Properties predicted by machine learning (not first-principles results):

crystal & space group & method & m_e* (DOS) [m_e] \\
\hline
K₂LaPuO₄ & P2/m, no. 10 & ML-r2SCAN+rVV10 & 5.4 \\
Rb₂K₂ZrPo₄ & P2₁/c, no. 14 & ML-r2SCAN & 2.42 \\
IrGe₂F & P3m1, no. 156 & ML-r2SCAN+rVV10 & 0.92 \\
NpBiSbWO₈ & I4₁md, no. 109 & ML-r2SCAN+U & 6.2 \\
NdBiO2 & R-3m & ML-r2SCAN & 0.67 \\
C₁₁H₁₁FN₂OS & P-1, no. 2 & ML-r2SCAN+rVV10 & 6.0 \\
Ca₂In₂O₇ & P4/mmm, no. 123 & ML-r2SCAN & 1.21 \\
Tc₇H₃Cl₂NTe₄ & Cm, no. 8 & ML-r2SCAN+rVV10 & 3.3 \\
TlCl₃ & C2/m, no. 12 & ML-r2SCAN+rVV10 & 0.59 \\
RbAg2FeP2O8 & P-3 & ML-r2SCAN+U & 18.4 \\
SnGe₂Se₆ & C2/c, no. 15 & ML-r2SCAN+rVV10 & 0.49 \\
SbBO₃ & P2₁/m, no. 11 & ML-r2SCAN & 1.44 \\
NaYAs2O7 & C2 & ML-r2SCAN & 0.49 \\
NdCoO₂ & R-3m, no. 166 & ML-r2SCAN & 1.42 \\
Tl₂LiTaO₄ & Pma2, no. 28 & ML-r2SCAN & 0.91 \\
Cs₂InAsTe & Pbcm, no. 57 & ML-r2SCAN+rVV10 & 0.33 \\